ML-r²SCAN+rVV10 predicts that Fm-3m SrTe(100) on P63/mmc C(0001) (remark: this method failed a lab check) has a work of separation of 0.30 J/m².
ML-r²SCAN+rVV10 gives P3121 BaZnO2(01-12) on top of F-43m BN(110) (remark: this method failed a lab check) a work of separation of 1.68 J/m².
ML-r²SCAN with HSE06 band edges predicts that MgLa on AlGaN2(10-10) (remark: this method failed a lab check) has an electron barrier of 1.75 eV.
ML-DFT-r2SCAN gives Y5Ir4In [P4/mmm] a plasma frequency of 3.93 eV.